Compound & Symmetry & Case & Theory & IP [eV] \\
\hline
BaCaMgAs2 & Cmc21 & (110) surface & ML-r²SCAN+rVV10 & 3.42 \\
lithium gallium tantalum nitride (LiGaTaN$_3$) & P2$_1$, no. 4 & (101)-oriented surface & ML-r²SCAN & 5.33 \\
Zn(BrO3)2 & R-3 & (10-10) surface & ML-r²SCAN+rVV10 & 7.87 \\
Rb$_5$Tc(CN)$_6$(10$\bar{1}$) & C2/m, no. 12 & - & ML-r²SCAN+rVV10 & 4.39 \\
lithium cadmium indium sulfide (LiCd$_2$InS$_4$) & P1, no. 1 & (101)-oriented surface & ML-r²SCAN+rVV10 & 6.28 \\
Ba$_4$As$_2$Te(001) & P$\bar{4}$, no. 81 & - & ML-r²SCAN+rVV10 & 3.22 \\
Cs$_3$HSe$_2$O$_8$(010) & C2/m, no. 12 & - & ML-r²SCAN+U+rVV10 & 6.57 \\
CsBiSi$_2$O$_6$(11$\bar{2}$) & C2/c, no. 15 & - & ML-r²SCAN+U & 6.06 \\
Li$_2$Lu$_3$Pa$_3$Bi$_2$O$_{16}$(001) & P2$_1$, no. 4 & - & ML-r²SCAN+rVV10 & 5.34 \\
nickel tin palladium oxide (NiSnPdO$_3$) & P422, no. 89 & (001)-oriented surface & ML-r²SCAN & 4.79 \\
hafnium copper tin oxide (HfCuSn$_2$O$_8$) & P$\bar{1}$, no. 2 & (010)-oriented surface & ML-r²SCAN & 7.23 \\
bismuth scandium niobium oxide (BiSc$_2$NbO$_8$) & Cmmm, no. 65 & (010)-oriented surface & ML-r²SCAN & 7.50 \\
orthorhombic calcium silver scandium telluride (CaAgScTe3) & Pnma, no. 62 & (001)-oriented surface & ML-r²SCAN & 4.70 \\
KNa$_3$Al$_4$Si$_4$O$_{16}$(10$\bar{1}$) & P2$_1$, no. 4 & - & ML-r²SCAN & 5.88 \\
Mg2Si & Fm-3m & (111) surface & ML-r²SCAN & 3.32 \\
copper niobium telluride (Cu$_3$NbTe$_4$) & I$\bar{4}$c2, no. 120 & (001)-oriented surface & ML-r²SCAN & 4.79 \\